Estimates only: a machine-learned model predicted what each named method would give, and no value below is a calculation or measurement. Some random noise has been added.

For a single Al atom replacing W directly beside a vacancy on the W sublattice in monolayer WS2, the defect-pair binding energy (all species neutral, positive for attraction) at the ML-estimated HSE06 level of theory is 0.62 eV.
Based on ML-estimated HSE06, the binding energy (cost of moving the two defects far apart, all species neutral) for a pair of adjacent defects in anatase TiO2 comprising a single Ag atom replacing Ti and a single Sc interstitial is estimated at about 5.2 eV.
If you need the neutral binding energy (referenced to the two isolated neutral defects, positive if pairing is favoured) for Ru substituting for Si in the first coordination shell of the Al_Ge substitutional defect in SiGe, ML-estimated HSE06 gives about -0.05 eV.
If you need the defect-defect binding energy for Na at a site normally held by Ge and one Li atom in an interstitial position side by side in Ge (Fd-3m) (remark: all defects neutral), ML-estimated HSE06 gives 1.4 eV.
The defect-defect binding energy for a defect pair in SiGe with Be occupying one Ge site next to an interstitial Cr atom (remark: all defects neutral), according to ML-estimated HSE06, is about 1.95 eV.
The short answer is that the ML-estimated HSE06 defect-pair binding energy for interstitial Pd next to Re substituting for Ga in In0.5Ga0.5As, with In and Ga in alternate (001) planes (the real alloy is mostly random) (remark: all defects neutral) is 1.07 eV.
The ML-estimated r2SCAN functional places the segregation energy (energy change on moving the dopant from inside the semiconductor to its most stable interface site) for a single As atom replacing Si placed at the Mo3Ga (relaxed from COD 4003990)-on-Si(111) interface (remark: an idealized interface) at about -0.7 eV.
The binding energy (cost of moving the two defects far apart, all species neutral) obtained with ML-estimated HSE06 for Y at a site normally held by Si paired with the Fe-on-Si substitution at nearest-neighbour distance in SiGe (F-43m) is 0.8 eV.
Checked the ML-estimated r2SCAN dopant segregation energy (positive if the dopant prefers the semiconductor interior to every interface site) for one vanadium atom in an interstitial position at the PdTe/Si(111) interface (remark: an idealized interface) and got -1.7 eV.
We report the ML-estimated HSE06 complex binding energy (sum of the two neutral formation energies minus that of the neutral pair) for a defect pair in monolayer WS2 with a vacancy left by a missing W atom next to an added Hf atom on top of the layer as 7.0 eV.
In this work, the interfacial segregation energy for a single B atom replacing Si sitting between the Rh2Si film and the Si(111) surface (remark: an idealized interface) at the ML-estimated r2SCAN level is about -0.8 eV.
Q: What is the ML-estimated HSE06 pair stabilization energy (energy saved by combining two neutral defects into a neutral complex) for the W interstitial as a nearest neighbour of a single Co interstitial in SiGe, ordered as zinc blende (the real alloy is random)? A: 1.12 eV.
For reference, the ML-estimated HSE06 complex binding energy (sum of the two neutral formation energies minus that of the neutral pair) for the nearest-neighbour pair of Hf occupying one La site and interstitial B in hexagonal La2O3 is about 1.44 eV.
ML-estimated HSE06 puts the neutral-pair binding energy (positive when the pair is more stable than its separate neutral parts) for an empty Sr lattice site as a nearest neighbour of one P atom in place of a host O atom in SrTiO3 at 2.85 eV.
